Machine-learning estimates for materials that may not exist (not simulated directly).

[ML-HSE06] La8InAl7O24 (P-1): estimated Eg = 5.86 eV
[ML-r²SCAN+rVV10] cubic TiW(110) [bcc (110)] grown on AlB2-type YSi2(10-11) (remark: this method failed a lab check): work of separation = 3.60 J/m²
[ML-r²SCAN+U] Rb3MnF7 (Cm): conduction-band effective mass = 15.5 m_0
[ML-r²SCAN+D3] germanium-silicon-selenium glass (37 at.% Ge, 5 at.% Si and 58 at.% Se) (remark: a learned potential made the glass): estimated Eg (without band tails) = 1.68 eV
[ML-r²SCAN with HSE06 band edges] Ti2Cu3–Si(100) interface (remark: this method failed a lab check): Schottky barrier Φn = 0.34 eV
[ML-HSE06] Sr2RhTaO6 (I4/m): electronic dielectric constant = 5.03
[ML-r²SCAN+rVV10] single-layer BiOBr/Pd(111) interface: unrelaxed separation energy per unit area = 0.65 J/m²
[ML-r²SCAN+rVV10] hexagonal CrSb(10-11) grown on monoclinic TaON(100) (remark: this method failed a lab check): work of separation = 1.73 J/m²